Note: every value here is a machine-learned estimate of the named method's result; none was calculated or measured. Some random noise has been added.

With the ML-predicted r2SCAN+rVV10 functional, the interfacial work of separation (both surfaces relaxed, impurity retained by the one that binds it more strongly) for the Ag(111)/MoB(112) (α-MoB structure) interface with Cl at a dose of 3.5e14 cm^-2 (remark: this method has passed no lab check, and failed one on pairs that react) works out to 0.92 J/m².
The ML-predicted r2SCAN functional places the relaxed separation work for Nb(110) on Ta2B(101) (CuAl2 structure) with S at 11.5 atoms per nm² trapped beneath the film (remark: not checked against measurements) at 2.76 J/m2.
The ML-predicted r2SCAN+rVV10 prediction for the relaxed adhesion energy (work per area to split the interface, minimized over which surface keeps the impurity) of the Pb(001)/TaSi2(10-11) (C40 structure) boundary decorated with Cl at 1.22 monolayer coverage (remark: this method has passed no lab check, and failed one on pairs that react) is 0.6 J/m2.
Estimated work of separation for Co(0001) on rock salt-type BaO(001) with 11.8 B atoms per square nanometre where the two meet (remark: this method failed a lab check: a work of adhesion's change between two substrates) (ML-predicted r2SCAN+rVV10): 2.8 J/m².
Our ML-predicted r2SCAN+rVV10 estimate of the interfacial work of separation for the Pt(001)/paratellurite-type TeO2(101) stack with 7.0 atoms/nm² of Cl between the layers (remark: this method failed a lab check: a work of adhesion's change between two substrates) is about 0.4 J/m2.
ML-predicted r2SCAN+rVV10 relaxed work of separation (impurity left on the energetically preferred surface) for Ag(111) deposited over 8.4e14 atoms/cm² of Cr on rock salt-type VN(001) (remark: this method has passed no lab check, and failed one on pairs that react): 2.73 J/m2.
The ML-predicted r2SCAN+rVV10 data give the relaxed film-substrate work of separation for the TiN(001)-on-Ta2C(01-11) (anti-CdI2 structure) interface carrying 0.21 ML of P (remark: this method has passed no lab check, and failed one on pairs that react) as 1.0 J/m².
In this work, the interfacial work of separation (both surfaces relaxed, impurity retained by the one that binds it more strongly) for a film of In(101) on Si2N2O(010) (sinoite structure) with B at 0.56 monolayer coverage at the interface (remark: not checked against measurements) at the ML-predicted r2SCAN level is 0.6 J/m2.
What does ML-predicted r2SCAN+rVV10 give for the relaxed separation energy per unit area of Au(001) deposited over 0.33 ML of Si on CrB-type VB(111) (remark: this method has passed no lab check, and failed one on pairs that react)? 2.5 J/m².
This section concerns the Na(110)-on-litharge-type SnO(001) interface carrying 1.33 ML of Cl (remark: not checked against measurements), whose work of adhesion (energy per area to part the interface into relaxed surfaces, leaving the impurity where the energy is lower) in ML-predicted r2SCAN is 0.43 J/m2.
